# Output of a DFT surrogate for possibly hypothetical materials

ML-r2SCAN shifted to the HSE06 gap + spin-orbit coupling predicts that orthorhombic BiYSe3 (space group Pnma) has a limiting efficiency of a 0.5-micrometre-thick solar cell based on the direct absorption spectrum of 27 %. ML-r2SCAN shifted to the HSE06 gap predicts that monoclinic K2LiF3 (space group C2/m) has a limiting efficiency of a 0.5-micrometre-thick solar cell based on the direct absorption spectrum of 0 %. ML-r2SCAN shifted to the HSE06 gap gives NaNb3In2Te3Se3 (space group P63mc) a limiting efficiency of a 0.5-micrometre-thick solar cell based on the direct absorption spectrum of 13 %. ML-r2SCAN+rVV10 shifted to the HSE06 gap gives C5H7N5O2S (space group P21/c) a limiting efficiency of a 0.5-micrometre-thick solar cell based on the direct absorption spectrum of 0 %. ML-r2SCAN+rVV10 shifted to the HSE06 gap gives rhombohedral Cs3Sc3ZrSe8 (space group R-3m) a limiting efficiency of a 0.5-micrometre-thick solar cell based on the direct absorption spectrum of 17 %. ML-r2SCAN shifted to the HSE06 gap predicts that Cs2MgGa2Te3Se7 (space group P21/c) has a limiting efficiency of a 0.5-micrometre-thick solar cell based on the direct absorption spectrum of 19 %. ML-r2SCAN+U+rVV10 shifted to the HSE06 gap gives tetragonal PdF4 (space group I4/mmm) a limiting efficiency of a 0.5-micrometre-thick solar cell based on the direct absorption spectrum of 3 %. ML-r2SCAN shifted to the HSE06 gap gives orthorhombic NaZn2InF8 (space group Cmmm) a limiting efficiency of a 0.5-micrometre-thick solar cell based on the direct absorption spectrum of 0 %. ML-r2SCAN+U shifted to the HSE06 gap gives orthorhombic CuMgCoO4 (space group Imma) a limiting efficiency of a 0.5-micrometre-thick solar cell based on the direct absorption spectrum of 10 %. ML-r2SCAN+U shifted to the HSE06 gap predicts that monoclinic Ac2MgMnO6 (space group C2/m) has a limiting efficiency of a 0.5-micrometre-thick solar cell based on the direct absorption spectrum of 0 %. ML-r2SCAN+rVV10 shifted to the HSE06 gap predicts that orthorhombic Sr3GaN3 (space group Cmce) has a limiting efficiency of a 0.5-micrometre-thick solar cell based on the direct absorption spectrum of 18 %. ML-r2SCAN+rVV10 shifted to the HSE06 gap predicts that BaMgCdBr6 (space group P-31c) has a limiting efficiency of a 0.5-micrometre-thick solar cell based on the direct absorption spectrum of 0 %.